Surrogate-model predictions for real and hypothetical materials (not calculations).

With ML-DFT-r2SCAN, we obtain for BaSrPt10 [Pmmm] a shear modulus of 74 GPa.
Calculations on La8Al21In3Te42Se6 [P2] with ML-r²SCAN+rVV10 yield a shear modulus of 18 GPa.
With ML-DFT-r2SCAN, we obtain for Mg4GaB7Te8 [Pmm2] a shear modulus of 31 GPa.
With ML-r²SCAN+rVV10, we obtain for rhombohedral Sr$_{3}$Sc$_{4}$O$_{9}$ [#166] a shear modulus of 71 GPa.
Calculations on trigonal ZnGa$_{2}$HfS$_{6}$ [#162] with ML-r²SCAN+rVV10 yield a shear modulus of 22 GPa.
With ML-DFT-r2SCAN, we obtain for tetragonal HfTiYIr [#99] a shear modulus of 51 GPa.
Calculations on orthorhombic La$_{2}$TiS$_{5}$ [#62] with ML-DFT-r2SCAN yield a shear modulus of 40 GPa.
With ML-DFT-r2SCAN, we obtain for Ti6GaIr2Pd6Se14 [P3m1] a shear modulus of 34 GPa.
Calculations on orthorhombic Ca$_{8}$Zn$_{2}$Sn [#44] with ML-DFT-r2SCAN yield a shear modulus of 14 GPa.
With ML-DFT-PBEsol, we obtain for monoclinic Ta$_{5}$N$_{3}$ [#15] a shear modulus of 149 GPa.
With ML-DFT-r2SCAN, we obtain for LaRhGa2 [Pnma] a shear modulus of 37 GPa.
With ML-DFT-r2SCAN, we obtain for hexagonal Ba$_{5}$Re$_{3}$S$_{15}$Br [#173] a shear modulus of 13 GPa.